{"compound": "amorphous Y₀.₆₇B₀.₃₃O₁.₅", "method": "ML-r2SCAN with HSE06's shift", "remark": "a learned potential made the glass; this method failed a lab check", "predicted Tauc band gap [eV]": 5.85}
{"compound": "amorphous Te68Fe32 oxide", "method": "ML-r2SCAN with HSE06's shift", "remark": "a learned potential made the glass; this method failed a lab check", "predicted Tauc band gap [eV]": 3.51}
{"compound": "amorphous Y82Hf13Zn5 oxynitride with 28% N", "method": "ML-r2SCAN with HSE06's shift", "remark": "a learned potential made the glass; this method failed a lab check", "predicted Tauc band gap [eV]": 3.40}
{"compound": "amorphous Fe50Ta38Si12 oxide", "method": "ML-r2SCAN with HSE06's shift", "remark": "a learned potential made the glass; this method failed a lab check", "predicted Tauc band gap [eV]": 4.35}